Estimates for ideal, clean interfaces

PtSn$_{2}$(110) (Fm-3m) with a Pt$_{5}$Se$_{4}$(001) (P2$_{1}$/c) overlayer by surrogate r2SCAN+rVV10 → work of separation 1.3 J m-2